Estimates from a network trained on simulations for materials that may not exist (not simulated directly)

When the Ag3Sn–SiGe(110) interface is calculated with ML-r²SCAN with HSE06 band edges (remark: this method failed a lab check), the electron barrier is 0.8 eV.
We ran ML-r²SCAN with HSE06 band edges on the Rh2Ge–Ge(110) interface (remark: this method failed a lab check) and found that its electron barrier is 0.6 eV.